Estimated by a model fitted to DFT

- SrPd2(111) [Fd-3m]/Mn2Au(110) [I4/mmm]: estimated r²SCAN+rVV10 work of separation 1.88 J/m2
- Pm-3n V3Si(100) on Pnma Pt2Ge3(001): estimated r²SCAN+rVV10 work of separation 3.15 J/m2
- P-3m1 Sb2Te(0001) on I4/mcm Ir3Si(001): estimated r²SCAN+rVV10 work of separation 2.64 J/m2
- tantalum(110) [Im-3m]/hafnium diselenide (0001) [P-3m1]: estimated r²SCAN+rVV10 (remark: this method failed a lab check: work of separation) work of separation 1.52 J/m2
- niobium(100) [Im-3m]/NbRh3(111) [Pm-3m]: estimated r²SCAN+rVV10 work of separation 4.55 J/m2
- lanthanum(0001) [P63/mmc]/Hf5Al3N(10-11) [P63/mcm]: estimated r²SCAN+rVV10 work of separation 2.63 J/m2
- zinc(0001) [P63/mmc]/gallium selenide (0001) [P-6m2]: estimated r²SCAN+rVV10 (remark: this method failed a lab check: work of separation) work of separation 0.4 J/m2
- titanium aluminide (101) bonded to C-terminated tungsten carbide (0001) (tungsten carbide structure): estimated r²SCAN+rVV10 (remark: this method has passed no lab check, and failed one on pairs that react) work of separation 7.76 J/m2
- Fm-3m Co2FeSi(111) on Fm-3m NiSi2(111): estimated r²SCAN+rVV10 work of separation 5.13 J/m2
- NbPd3(101) [I4/mmm]/boron arsenate (100) [I-4]: estimated r²SCAN+rVV10 (remark: this method failed a lab check: work of separation) work of separation 3.13 J/m2
- rhodium(001) bonded to yttrium orthoaluminate (001) (orthorhombic perovskite structure): estimated r²SCAN+rVV10 (remark: this method failed a lab check: a work of adhesion's change between two substrates) work of separation 1.81 J/m2
- titanium disulfide (0001) [P-3m1]/sodium bromide (100) [Fm-3m]: estimated r²SCAN+rVV10 work of separation 0.24 J/m2
- P4/mmm FePt(001) on Pbam Ca2SnO4(101): estimated r²SCAN+rVV10 (remark: this method failed a lab check: work of separation) work of separation 1.39 J/m2
- thallium bismuth sulfide (01-12) [R-3m]/silicon(111) [Fd-3m]: estimated r²SCAN+rVV10 work of separation 1.61 J/m2
- trinickel diselenide (01-12) [R32]/Mn2Au(110) [I4/mmm]: estimated r²SCAN+rVV10 work of separation 1.72 J/m2
- P4/mmm SrNb4O6(001) on Pm-3m ThTe(100): estimated r²SCAN+rVV10 work of separation 2.5 J/m2
- rhenium(0001) bonded to rhodium silicide (110) (FeSi structure): estimated r²SCAN+rVV10 (remark: this method has passed no lab check, and failed one on pairs that react) work of separation 3.81 J/m2
- Pnma SrSnO3(010) on P63/mmc CuScO2(11-22): estimated r²SCAN+rVV10 work of separation 2.23 J/m2
- indium tantalate (010) [P2/c]/zirconia(100) [P42/nmc]: estimated r²SCAN+rVV10 work of separation 1.69 J/m2
- Ba2Nb5O9(001) [P4/mmm]/RbHoS2(0001) [R-3m]: estimated r²SCAN+rVV10 (remark: this method failed a lab check: work of separation) work of separation 0.43 J/m2
- RbLaO2(10-14) [R-3m]/K3OI(100) [Pm-3m]: estimated r²SCAN+rVV10 work of separation 0.83 J/m2
- Pnnm PtGe2(010) on I-42d AgGaS2(101): estimated r²SCAN+rVV10 (remark: this method failed a lab check: work of separation) work of separation 1.03 J/m2
- Li2CeP2(0001) [P-3m1]/calcium magnesium nitride (0001) [P-3m1]: estimated r²SCAN+rVV10 work of separation 0.72 J/m2
- aluminum antimonide (100) [F-43m]/magnesium oxide (100) [Fm-3m]: estimated r²SCAN+rVV10 work of separation 0.74 J/m2
- lead tetrafluoride (001) [I4/mmm]/Na3OCl(110) [Pm-3m]: estimated r²SCAN+rVV10 work of separation 1.52 J/m2
- Ta3B2(100) [P4/mbm]/silver gallium sulfide (110) [I-42d]: estimated r²SCAN+rVV10 (remark: this method failed a lab check: work of separation) work of separation 2.73 J/m2
- Ni(111) on B-ended MgB2(0001) (aluminium diboride structure): estimated r²SCAN+rVV10 (remark: this method has passed no lab check, and failed one on pairs that react) work of separation 5.08 J/m2
- chromium germanium telluride (0001) [R-3]/calcium fluoride (111) [Fm-3m]: estimated r²SCAN+rVV10 work of separation 0.31 J/m2
- iridium(111) bonded to silicon nitride (0001) (β-silicon nitride structure): estimated r²SCAN+rVV10 (remark: this method failed its lab check) work of separation 2.88 J/m2
- Fm-3m Ir(100) on Pnma Ni2Ge(100): estimated r²SCAN+rVV10 work of separation 4.09 J/m2
- La4Ti3O12(0001) [R-3]/SiC2N4(111) [Pn-3m]: estimated r²SCAN+rVV10 work of separation 1.49 J/m2
- MnIr(110) [P4/mmm]/cesium lead bromide (010) [Pnma]: estimated r²SCAN+rVV10 (remark: this method failed a lab check: work of separation) work of separation 1.22 J/m2